interface between crystalline Ta3HfC4 and HfO2
functional: ML-DFT (r2SCAN)
remark: a learned potential made the glass
unrelaxed W_sep: 2.02 J m⁻²

PtSi7O16 (C2)
functional: ML-DFT (r2SCAN)
m_h: 12.9 m_0

Tl2HfS3 (C2/m)
functional: ML-r2SCAN+rVV10
shear modulus μ: 21.8 GPa

SiBP2H8 (Pmn21), (110)-oriented surface
functional: ML-r2SCAN+rVV10
ionization energy: 6.67 eV